Properties predicted by machine learning for materials that may not exist (not first-principles results):

When the 4H-SiC (0001)/cobalt distannide interface is calculated with ML-r2SCAN with HSE06 band edges (remark: this method failed a lab check), the n-SBH is 1.28 eV.